Estimated by a model fitted to DFT

According to ML-estimated r2SCAN+rVV10, TmMg(100) [Pm$\bar{3}$m] grown on HoRh(110) [Pm$\bar{3}$m] has an ideal work of separation of 2.55 J/m^2.
At the ML-estimated r2SCAN+rVV10 level, BaCu$_2$S$_2$(101) [Pnma] grown on BaTe$_3$(100) [P$\bar{4}$2$_1$m] shows an ideal work of separation of 0.56 J/m^2.
At the ML-estimated r2SCAN+rVV10 level, Ba$_3$Nb$_2$O$_8$(0001) [R$\bar{3}$m] grown on InAs(110) [F$\bar{4}$3m] shows an ideal work of separation of 0.3 J/m^2.
According to ML-estimated r2SCAN+rVV10, Ag(100) [Fm$\bar{3}$m] grown on Yb(100) [Fm$\bar{3}$m] has an ideal work of separation of 2.04 J/m^2.
At the ML-estimated r2SCAN+rVV10 level, Pbca HfO2(010) on R-3 BaSnF6(10-10) shows an ideal work of separation of 1.55 J/m^2.
According to ML-estimated r2SCAN+rVV10, Ba$_2$BiSbO$_6$(11$\bar{2}$0) [R$\bar{3}$] grown on HfO$_2$(101) [P4$_2$/nmc] has an ideal work of separation of 1.49 J/m^2.
At the ML-estimated r2SCAN+rVV10 level, I4/mcm Co2B(101) on C2/m MgV2O6(001) (remark: this method failed a lab check: work of separation) shows an ideal work of separation of 1.49 J/m^2.
At the ML-estimated r2SCAN+rVV10 level, Pm-3m MgAu(100) on I4/mcm Ni2B(211) shows an ideal work of separation of 3.15 J/m^2.
At the ML-estimated r2SCAN+rVV10 level, VH$_2$(110) [Fm$\bar{3}$m] grown on Ti$_3$AlC(110) [Pm$\bar{3}$m] shows an ideal work of separation of 4.88 J/m^2.
At the ML-estimated r2SCAN+rVV10 level, the ReB$_2$(10$\bar{1}$0)/Rh(001) interface (remark: this method has passed no lab check, and failed one on pairs that react) shows an ideal work of separation of 5.61 J/m^2.
According to ML-estimated r2SCAN+rVV10, Pm-3m BaSnO3(110) on Pnma Sb2Se3(101) has an ideal work of separation of 0.65 J/m^2.
At the ML-estimated r2SCAN+rVV10 level, Fm-3m TbAs(100) on Pm-3m MgAu(111) shows an ideal work of separation of 1.3 J/m^2.
At the ML-estimated r2SCAN+rVV10 level, Y$_2$BiO$_2$(103) [I4/mmm] grown on CaTi$_2$O$_4$(001) [Cmcm] shows an ideal work of separation of 1.39 J/m^2.
At the ML-estimated r2SCAN+rVV10 level, P-62m TaN(10-10) on Fm-3m LaMg3(110) shows an ideal work of separation of 3.22 J/m^2.
According to ML-estimated r2SCAN+rVV10, Ibam Ba2ZnAs2(110) on Pmc21 AlInN2(100) [wurtzite (11-20)] has an ideal work of separation of 0.97 J/m^2.
At the ML-estimated r2SCAN+rVV10 level, PbI$_2$(0001) [P6$_3$mc] grown on CsPbCl$_3$(100) [Pm$\bar{3}$m] shows an ideal work of separation of 0.22 J/m^2.
According to ML-estimated r2SCAN+rVV10, the LiF(110)/Al(111) interface (remark: this method failed a lab check: a work of adhesion's change between two substrates) has an ideal work of separation of 0.48 J/m^2.
At the ML-estimated r2SCAN+rVV10 level, Tc(10$\bar{1}$0) [P6$_3$/mmc] grown on InSiTe$_3$(0001) [P$\bar{3}$1m] (remark: this method failed a lab check: work of separation) shows an ideal work of separation of 1.86 J/m^2.
According to ML-estimated r2SCAN+rVV10, NaYS$_2$(10$\bar{1}$1) [R$\bar{3}$m] grown on Th$_3$N$_4$(0001) [R$\bar{3}$m] has an ideal work of separation of 0.84 J/m^2.
At the ML-estimated r2SCAN+rVV10 level, K$_2$Se$_3$(010) [Cmc2$_1$] grown on Ag$_2$O$_3$(010) [Fdd2] shows an ideal work of separation of 1.68 J/m^2.
At the ML-estimated r2SCAN+rVV10 level, Rh$_2$S$_3$(010) [Pbcn] grown on ZnFe$_2$O$_4$(110) [Fd$\bar{3}$m] shows an ideal work of separation of 1.32 J/m^2.
At the ML-estimated r2SCAN+rVV10 level, BeTe(110) [F$\bar{4}$3m] grown on SnO$_2$(100) [P4$_2$/mnm] shows an ideal work of separation of 1 J/m^2.
According to ML-estimated r2SCAN+rVV10, the ZnO(11$\bar{2}$0)/Sc(0001) interface (remark: this method failed a lab check: a work of adhesion's change between two substrates) has an ideal work of separation of 3.77 J/m^2.
At the ML-estimated r2SCAN+rVV10 level, TmIn$_3$(110) [Pm$\bar{3}$m] grown on NaScO$_2$(10$\bar{1}$4) [R$\bar{3}$m] (remark: this method failed a lab check: work of separation) shows an ideal work of separation of 0.93 J/m^2.
At the ML-estimated r2SCAN+rVV10 level, R-3c Ni3C(01-12) on Pm-3m PdCu3(110) shows an ideal work of separation of 3.9 J/m^2.
According to ML-estimated r2SCAN+rVV10, MoP(10$\bar{1}$1) [P$\bar{6}$m2] grown on CuAlTe$_2$(110) [I$\bar{4}$2d] (remark: this method failed a lab check: work of separation) has an ideal work of separation of 1.75 J/m^2.
At the ML-estimated r2SCAN+rVV10 level, the cubic Rb2PtCl6 (111)/rhombohedral Sr2NI (0001) interface shows an ideal work of separation of 0.15 J/m^2.
According to ML-estimated r2SCAN+rVV10, Fm-3m TiN(100) on Pm-3m Ni3Ge(110) has an ideal work of separation of 2.8 J/m^2.
At the ML-estimated r2SCAN+rVV10 level, Be(0001) [P6$_3$/mmc] grown on MgAl$_2$Se$_4$(0001) [R$\bar{3}$m] (remark: this method failed a lab check: work of separation) shows an ideal work of separation of 0.24 J/m^2.
According to ML-estimated r2SCAN+rVV10, NiTiO$_3$(0001) [R$\bar{3}$] grown on ZrS$_2$(0001) [P$\bar{3}$m1] has an ideal work of separation of 0.76 J/m^2.
According to ML-estimated r2SCAN+rVV10, Pd$_4$Se(100) [P$\bar{4}$2$_1$c] grown on SrNbO$_3$(100) [Pnma] has an ideal work of separation of 2.86 J/m^2.
According to ML-estimated r2SCAN+rVV10, R-3c AlF3(11-20) on F-43m BeS(110) has an ideal work of separation of 0.84 J/m^2.